Surrogate-model predictions for known or invented materials.

the junction between Ga0.875Al0.125N and InN on GaN(0001) was studied in ML-HSE06 with spin–orbit coupling (remark: this method failed a lab check), where its conduction-band edge of InN above that of Al0.125Ga0.875N equals -1.49 eV.
Within ML-r2SCAN with HSE06 band edges, In(Ga) in InGaSe3 (P6_3/mmc) (in the growth limit that most favours this defect) (remark: further charges may be stable) is found to have a midgap formation energy of 0.11 eV.
Zr3GeO8 (Fmm2) was studied in ML-r2SCAN+rVV10, where its bulk modulus B equals 213 GPa.
monolayer BiOI on VTe2 was studied in ML-r2SCAN+rVV10 with HSE06 band edges (remark: this method failed a lab check), where its Schottky barrier Φn equals 0.05 eV.
an amorphous SiO2/HfO2 stack with an oxide layer whose cations are 75% radium and 25% tantalum was studied in ML-r2SCAN meta-GGA (remark: a learned potential made the glass; this method failed a lab check; the HfO2 is largely crystalline), where its threshold voltage shift equals -0.950 V.
Within ML-HSE06 with spin–orbit coupling, In0.125Al0.875N/Al0.125Ga0.875N on Al0.5Ga0.5N(10−10) (remark: this method failed a lab check) is found to have a valence-band edge of In0.125Al0.875N above that of Al0.125Ga0.875N of -0.43 eV.
Within an ML model of the study of adsorption in HSE06+D4 (starting from r2SCAN's structures), the (110) surface of Ga2AsTe (P4/mmm) is found to have an energy change on sulfur adsorption using the HSE06 hybrid functional with Grimme's D4 dispersion of -0.24 eV.
amorphous Tb0.7Hf0.3O1N0.43 on 4H-SiC was studied in ML-r2SCAN with hybrid band edges (remark: a learned potential made the glass; this method failed a lab check; 4f levels left out), where its conduction band offset (CBO, Tb0.7Hf0.3O1N0.43 minus 4H-SiC) equals -0.11 eV.
ScTa2Zn3 (Fdd2) was studied in ML-r2SCAN meta-GGA, where its plasma frequency ωp equals 3.27 eV.
the Fe9Co2Au (001) surface (I4/m) was studied in ML-r2SCAN meta-GGA, where its work function Φ equals 4.19 eV.
Li2GaPt2Au (P4/mbm) was studied in ML-r2SCAN meta-GGA, where its predicted band-gap energy equals 0.00 eV.
Fm-3m RbH(110) with a F-43m ZnTe(110) overlayer was studied in ML-r2SCAN+rVV10 (remark: this method failed a lab check), where its separation work equals 0.91 J m-2.